Surrogate-model predictions

1. Nb3Si(100)/GeAsSe(001) stack: estimated r²SCAN+rVV10 (remark: this method failed a lab check: work of separation) W_sep 2.12 J/m2
2. Pt(111)/AgYTe2(101) stack: estimated r²SCAN+rVV10 (remark: this method failed a lab check: work of separation) W_sep 2.27 J/m2
3. Pm-3m YPt3(110) on Fd-3m YNi2(110): estimated r²SCAN+rVV10 W_sep 4.49 J/m2
4. Cmcm CrB(010) on P42/nmc HfO2(001): estimated r²SCAN+rVV10 (remark: this method failed a lab check: work of separation) W_sep 2.22 J/m2
5. P-6m2 WN(0001) on Fm-3m LaH2(111): estimated r²SCAN+rVV10 W_sep 4.35 J/m2
6. Tl(0001) in contact with NbN(110): estimated r²SCAN+rVV10 (remark: this method has passed no lab check, and failed one on pairs that react) W_sep 1.68 J/m2
7. VTc(111)/PtSn(10-10) stack: estimated r²SCAN+rVV10 W_sep 3.1 J/m2
8. Pm-3m Fe4N(100) on Im-3m Nb(110): estimated r²SCAN+rVV10 W_sep 4.65 J/m2
9. NbRu(101)/Cu3Sn(100) stack: estimated r²SCAN+rVV10 W_sep 3.51 J/m2
10. LaNi2(110)/Cr2AlC(10-10) stack: estimated r²SCAN+rVV10 W_sep 2.79 J/m2
11. RuB2(100)/TbHg(110) stack: estimated r²SCAN+rVV10 W_sep 2.94 J/m2
12. Y4C5(100)/Re(0001) stack: estimated r²SCAN+rVV10 W_sep 2.28 J/m2
13. P4/nmm ZrSiS(001) on P42/mnm MoO2(100): estimated r²SCAN+rVV10 W_sep 0.47 J/m2
14. KMgF3(100)/NaBiO3(0001) stack: estimated r²SCAN+rVV10 W_sep 0.53 J/m2
15. MoN(11-20)/SrAg5(0001) stack: estimated r²SCAN+rVV10 W_sep 2.5 J/m2
16. BaSnO3(110)/t-HfO2(100) stack: estimated r²SCAN+rVV10 W_sep 2.04 J/m2
17. P-3m1 Sb2Te(0001) on Cmcm HfGe2(021): estimated r²SCAN+rVV10 W_sep 0.67 J/m2
18. PdCoO2(0001)/Hf3Ge2(110) stack: estimated r²SCAN+rVV10 W_sep 5.4 J/m2
19. cubic TaN(100)/Rb2S(110) stack: estimated r²SCAN+rVV10 (remark: this method failed a lab check: work of separation) W_sep 0.65 J/m2
20. Ru(10-11)/Hf3Ge2(110) stack: estimated r²SCAN+rVV10 W_sep 5.59 J/m2
21. P6/mmm SrPd5(10-10) on Pm-3m Cu3Au(110): estimated r²SCAN+rVV10 W_sep 3.11 J/m2
22. BiO2(100)/Cu2ZnSnS4(100) stack: estimated r²SCAN+rVV10 W_sep 0.31 J/m2
23. Fm-3m Cu(110) on I4/mmm Ba2SnO4(001): estimated r²SCAN+rVV10 (remark: this method failed a lab check: work of separation) W_sep 0.95 J/m2
24. Cu3Al(100)/Nb2O5(001) stack: estimated r²SCAN+rVV10 (remark: this method failed a lab check: work of separation) W_sep 1.09 J/m2
25. Pm-3n V3Si(110) on P63mc CdS(11-20): estimated r²SCAN+rVV10 (remark: this method failed a lab check: work of separation) W_sep 2.7 J/m2
26. NdCd(111)/Zr3O(0001) stack: estimated r²SCAN+rVV10 W_sep 2.89 J/m2
27. HfB12(110)/NbRuSb(110) stack: estimated r²SCAN+rVV10 (remark: this method failed a lab check: work of separation) W_sep 3.58 J/m2
28. Ru5Si3(010)/TcP3(100) stack: estimated r²SCAN+rVV10 (remark: this method failed a lab check: work of separation) W_sep 3.41 J/m2
29. NiTe2(0001)/BaO(100) stack: estimated r²SCAN+rVV10 (remark: this method failed a lab check: work of separation) W_sep 0.41 J/m2
30. R-3 CaMgC2O6(10-14) on Pca21 HfO2(100): estimated r²SCAN+rVV10 W_sep 1.04 J/m2
31. P63/mmc PtSn(10-11) on P4/nmm NdOCl(001): estimated r²SCAN+rVV10 (remark: this method failed a lab check: work of separation) W_sep 0.47 J/m2
32. BiInO3(110)/rhombohedral CuAlO2(01-12) stack: estimated r²SCAN+rVV10 W_sep 0.81 J/m2